Surrogate-model predictions

{"formula": "cubic Al(110)/trigonal Ba₅Nb₄O₁₅(0001) interface", "xc": "ML-r2SCAN+rVV10", "remark": "this method failed a lab check: work of separation", "work per unit area to separate the interface into two free surfaces [J m-2]": 0.7}
{"formula": "cubic LaH₂(111)/tetragonal Pt₂Si(101) interface", "xc": "ML-r2SCAN+rVV10", "work per unit area to separate the interface into two free surfaces [J m-2]": 3.23}
{"formula": "tetragonal NbIr(101)/cubic Ni₃Ge(111) interface", "xc": "ML-r2SCAN+rVV10", "work per unit area to separate the interface into two free surfaces [J m-2]": 4.3}
{"formula": "monoclinic SrBiO₃(101̄)/cubic LiAlSi(110) interface", "xc": "ML-r2SCAN+rVV10", "work per unit area to separate the interface into two free surfaces [J m-2]": 3.18}
{"formula": "cubic V₃Sb(110)/cubic Co(111) interface", "xc": "ML-r2SCAN+rVV10", "work per unit area to separate the interface into two free surfaces [J m-2]": 4.69}
{"formula": "cubic PtAl(100)/tetragonal CoPt(100) interface", "xc": "ML-r2SCAN+rVV10", "work per unit area to separate the interface into two free surfaces [J m-2]": 3.1}
{"formula": "Ce(111) on Y2Si2O7(110) (thortveitite structure)", "xc": "ML-r2SCAN+rVV10", "remark": "this method failed a lab check: a work of adhesion's change between two substrates", "reversible work per unit area to separate the interface into two free surfaces [J m-2]": 1.33}
{"formula": "Cu(001) on BaF2(110) (fluorite structure)", "xc": "ML-r2SCAN+rVV10", "remark": "this method failed a lab check: a work of adhesion's change between two substrates", "reversible work per unit area to separate the interface into two free surfaces [J m-2]": 0.44}
{"formula": "Cu(001)/Sn-terminated CaSnO₃(010) (orthorhombic perovskite type)", "xc": "ML-r2SCAN+rVV10", "remark": "this method failed a lab check: a work of adhesion's change between two substrates", "reversible work per unit area to separate the interface into two free surfaces [J m-2]": 1.71}
{"formula": "orthorhombic NiSi(001)/cubic ZnSe₂(100) interface", "xc": "ML-r2SCAN+rVV10", "remark": "this method failed a lab check: work of separation", "work per unit area to separate the interface into two free surfaces [J m-2]": 1.43}
{"formula": "Rh(001)/BiOCl(001) (matlockite type)", "xc": "ML-r2SCAN+rVV10", "remark": "this method failed a lab check: a work of adhesion's change between two substrates", "reversible work per unit area to separate the interface into two free surfaces [J m-2]": 0.78}
{"formula": "Pm-3n V3Sb(110) on Pm-3n V3Ge(110)", "xc": "ML-r2SCAN+rVV10", "work per unit area to separate the interface into two free surfaces [J m-2]": 6.47}
{"formula": "tetragonal Ti₂N(111)/cubic Co₂MnGa(111) interface", "xc": "ML-r2SCAN+rVV10", "work per unit area to separate the interface into two free surfaces [J m-2]": 4.44}
{"formula": "tetragonal Nb₅Te₄(110)/cubic Al(100) interface", "xc": "ML-r2SCAN+rVV10", "work per unit area to separate the interface into two free surfaces [J m-2]": 1}
{"formula": "cubic Au(110)/orthorhombic Ni₂Si(001) interface", "xc": "ML-r2SCAN+rVV10", "work per unit area to separate the interface into two free surfaces [J m-2]": 2.93}
{"formula": "orthorhombic Mo₂C(101)/tetragonal CrO₂(110) interface", "xc": "ML-r2SCAN+rVV10", "work per unit area to separate the interface into two free surfaces [J m-2]": 2.92}
{"formula": "rhombohedral NiTiO₃(0001)/trigonal MgAl₂C₂(0001) interface", "xc": "ML-r2SCAN+rVV10", "work per unit area to separate the interface into two free surfaces [J m-2]": 1.65}
{"formula": "hexagonal Cd(101̄0)/cubic GaP(110) interface", "xc": "ML-r2SCAN+rVV10", "remark": "this method failed a lab check: work of separation", "work per unit area to separate the interface into two free surfaces [J m-2]": 0.85}
{"formula": "P63/mmc Re(10-10) on P6/mmm YSi2(11-20)", "xc": "ML-r2SCAN+rVV10", "work per unit area to separate the interface into two free surfaces [J m-2]": 3.33}
{"formula": "tetragonal AlGaAs₂(100) [zincblende (110)]/cubic Ag₂O(110) interface", "xc": "ML-r2SCAN+rVV10", "work per unit area to separate the interface into two free surfaces [J m-2]": 2.09}
{"formula": "cubic YZn(100)/rhombohedral RbErS₂(101̄4) interface", "xc": "ML-r2SCAN+rVV10", "remark": "this method failed a lab check: work of separation", "work per unit area to separate the interface into two free surfaces [J m-2]": 1.29}
{"formula": "P63/mmc Hf(0001) on R-3m CsICl2(10-11)", "xc": "ML-r2SCAN+rVV10", "remark": "this method failed a lab check: work of separation", "work per unit area to separate the interface into two free surfaces [J m-2]": 2.54}
{"formula": "cubic HfMo₂(100)/tetragonal Ta₂B(001) interface", "xc": "ML-r2SCAN+rVV10", "work per unit area to separate the interface into two free surfaces [J m-2]": 4.83}
{"formula": "orthorhombic PtGe₂(101)/orthorhombic Y₄C₅(010) interface", "xc": "ML-r2SCAN+rVV10", "work per unit area to separate the interface into two free surfaces [J m-2]": 2.48}
{"formula": "monoclinic NbAs₂(201̄)/trigonal BaMg₂As₂(101̄1) interface", "xc": "ML-r2SCAN+rVV10", "remark": "this method failed a lab check: work of separation", "work per unit area to separate the interface into two free surfaces [J m-2]": 0.85}
{"formula": "cubic TiTc(100)/tetragonal FePd(101) interface", "xc": "ML-r2SCAN+rVV10", "work per unit area to separate the interface into two free surfaces [J m-2]": 4.45}
{"formula": "cubic ZnS(110)/tetragonal ScVO₄(101) interface", "xc": "ML-r2SCAN+rVV10", "work per unit area to separate the interface into two free surfaces [J m-2]": 0.62}
{"formula": "cubic NbN(100)/rhombohedral LiCoO₂(101̄4) interface", "xc": "ML-r2SCAN+rVV10", "remark": "this method failed a lab check: work of separation", "work per unit area to separate the interface into two free surfaces [J m-2]": 1.94}
{"formula": "Pm-3m HfRu(100) on Pm-3m HoMg(110)", "xc": "ML-r2SCAN+rVV10", "work per unit area to separate the interface into two free surfaces [J m-2]": 3.95}
{"formula": "cubic ZnS(110)/rhombohedral RbErO₂(101̄4) interface", "xc": "ML-r2SCAN+rVV10", "work per unit area to separate the interface into two free surfaces [J m-2]": 0.7}
{"formula": "tetragonal La₂O₂Te(103)/rhombohedral RbLuSe₂(101̄4) interface", "xc": "ML-r2SCAN+rVV10", "work per unit area to separate the interface into two free surfaces [J m-2]": 1.04}
{"formula": "hexagonal Nb₅N₆(101̄0)/rhombohedral Ti₅Al₂C₃(0001) interface", "xc": "ML-r2SCAN+rVV10", "work per unit area to separate the interface into two free surfaces [J m-2]": 4.1}